NaTl2InCl6 (P2_1/c) was studied in ML-r2SCAN+rVV10 shifted to the HSE06 gap, where its ideal solar cell efficiency η (thickness L = 0.5 μm, direct absorption) equals 0.0 %. Within ML-r2SCAN+rVV10 shifted to the HSE06 gap, C16H12FIO2Se (P-1) is found to have an ideal solar cell efficiency η (thickness L = 0.5 μm, direct absorption) of 0.4 %. Within ML-r2SCAN+rVV10 shifted to the HSE06 gap, YBiCBrF (C222_1) is found to have an ideal solar cell efficiency η (thickness L = 0.5 μm, direct absorption) of 15.9 %. NaNb3O8 (P21/c) was studied in ML-r2SCAN shifted to the HSE06 gap, where its ideal solar cell efficiency η (thickness L = 0.5 μm, direct absorption) equals 0.0 %. Na9Li3Tl4F16 (Amm2) was studied in ML-r2SCAN shifted to the HSE06 gap, where its ideal solar cell efficiency η (thickness L = 0.5 μm, direct absorption) equals 0.0 %. Within ML-r2SCAN shifted to the HSE06 gap, LaTaRh2Bi2 (P3) is found to have an ideal solar cell efficiency η (thickness L = 0.5 μm, direct absorption) of 22.4 %. Within ML-r2SCAN+rVV10 shifted to the HSE06 gap, C30H10Yb4O26 (P-1) is found to have an ideal solar cell efficiency η (thickness L = 0.5 μm, direct absorption) of 0.8 %. C4H14I6N2Pb (P2_1/c) was studied in ML-r2SCAN+rVV10 shifted to the HSE06 gap, where its ideal solar cell efficiency η (thickness L = 0.5 μm, direct absorption) equals 9.0 %. CsMg5H11 (P2_1) was studied in ML-r2SCAN+rVV10 shifted to the HSE06 gap, where its ideal solar cell efficiency η (thickness L = 0.5 μm, direct absorption) equals 0.0 %. Ca6Bi2S9 (Cmcm) was studied in ML-r2SCAN+rVV10 shifted to the HSE06 gap, where its ideal solar cell efficiency η (thickness L = 0.5 μm, direct absorption) equals 8.7 %. Within ML-r2SCAN shifted to the HSE06 gap+SOC, Ba2Bi2O2Te3 (C2/m) is found to have an ideal solar cell efficiency η (thickness L = 0.5 μm, direct absorption) of 26.9 %. Sr2CeGe2O6 (P-3m1) was studied in ML-r2SCAN shifted to the HSE06 gap, where its ideal solar cell efficiency η (thickness L = 0.5 μm, direct absorption) equals 12.1 %. H29PbC26N3Cl2O7 (C2/m) was studied in ML-r2SCAN+rVV10 shifted to the HSE06 gap, where its ideal solar cell efficiency η (thickness L = 0.5 μm, direct absorption) equals 0.6 %. Within ML-r2SCAN+rVV10 shifted to the HSE06 gap, CsSbO(TeO3)2 (Cmcm) is found to have an ideal solar cell efficiency η (thickness L = 0.5 μm, direct absorption) of 0.0 %. Li2SrI4 (C2/m) was studied in ML-r2SCAN shifted to the HSE06 gap+SOC, where its ideal solar cell efficiency η (thickness L = 0.5 μm, direct absorption) equals 0.0 %. Within ML-r2SCAN shifted to the HSE06 gap+SOC, MgHgCd2S4 (I-42m) is found to have an ideal solar cell efficiency η (thickness L = 0.5 μm, direct absorption) of 20.4 %. K5NaBr6 (C2/m) was studied in ML-r2SCAN+rVV10 shifted to the HSE06 gap, where its ideal solar cell efficiency η (thickness L = 0.5 μm, direct absorption) equals 0.0 %. Within ML-r2SCAN+rVV10 shifted to the HSE06 gap, ZnCdH8C10N4O10 (P21/c) is found to have an ideal solar cell efficiency η (thickness L = 0.5 μm, direct absorption) of 0.0 %. Ca3Bi2(PO4)4 (Cc) was studied in ML-r2SCAN shifted to the HSE06 gap, where its ideal solar cell efficiency η (thickness L = 0.5 μm, direct absorption) equals 0.0 %. Within ML-r2SCAN shifted to the HSE06 gap, LiSrF3 (R3c) is found to have an ideal solar cell efficiency η (thickness L = 0.5 μm, direct absorption) of 0.0 %. PbLaO2I (Cmcm) was studied in ML-r2SCAN shifted to the HSE06 gap, where its ideal solar cell efficiency η (thickness L = 0.5 μm, direct absorption) equals 0.1 %. Na3Cr3TiS8 (R-3m) was studied in ML-r2SCAN shifted to the HSE06 gap, where its ideal solar cell efficiency η (thickness L = 0.5 μm, direct absorption) equals 25.6 %. Within ML-r2SCAN shifted to the HSE06 gap, BaCu2O4 (I4_1/a) is found to have an ideal solar cell efficiency η (thickness L = 0.5 μm, direct absorption) of 15.8 %. SrLaAgTe3 (Pnma) was studied in ML-r2SCAN+rVV10 shifted to the HSE06 gap, where its ideal solar cell efficiency η (thickness L = 0.5 μm, direct absorption) equals 17.8 %. Within ML-r2SCAN shifted to the HSE06 gap+SOC, BMgF5 (Immm) is found to have an ideal solar cell efficiency η (thickness L = 0.5 μm, direct absorption) of 0.0 %. Sr2ZrTiN4 (P4mm) was studied in ML-r2SCAN shifted to the HSE06 gap, where its ideal solar cell efficiency η (thickness L = 0.5 μm, direct absorption) equals 23.2 %. Within ML-r2SCAN shifted to the HSE06 gap, BaCaAg2P2 (P-3m1) is found to have an ideal solar cell efficiency η (thickness L = 0.5 μm, direct absorption) of 14.1 %. CsSnI2Br (Cm) was studied in ML-r2SCAN+rVV10 shifted to the HSE06 gap, where its ideal solar cell efficiency η (thickness L = 0.5 μm, direct absorption) equals 28.8 %. Within ML-r2SCAN+rVV10 shifted to the HSE06 gap, SbSBr (Pnma) is found to have an ideal solar cell efficiency η (thickness L = 0.5 μm, direct absorption) of 9.8 %. Within ML-r2SCAN shifted to the HSE06 gap, La3OsO7 (Cmcm) is found to have an ideal solar cell efficiency η (thickness L = 0.5 μm, direct absorption) of 8.9 %. K2RbIn3Cl12 (C2) was studied in ML-r2SCAN+rVV10 shifted to the HSE06 gap, where its ideal solar cell efficiency η (thickness L = 0.5 μm, direct absorption) equals 0.0 %. Within ML-r2SCAN+rVV10 shifted to the HSE06 gap, Cs10K2Na3Tl5Cl30 (P21/c) is found to have an ideal solar cell efficiency η (thickness L = 0.5 μm, direct absorption) of 1.7 %.